InAg₂₃Ir₃F₄₂ in P1̄, no. 2
functional: ML-HSE
predicted energy band gap: 0.3 eV

Ra₂LaCaO₆ in R3̄, no. 148
functional: ML-HSE
predicted energy band gap: 0.0 eV